{"compound": "monoclinic Ag2La8C", "space_group": "C2/m, #12", "system": "(110)-oriented surface", "method": "ML-r2SCAN", "surface energy [J/m2]": 0.76}
{"compound": "Te-Ga-Sb glass (4 at.% Ga and 4 at.% Sb, balance Te)", "method": "an ML model of a learned potential", "density [g/cm³]": 5.87}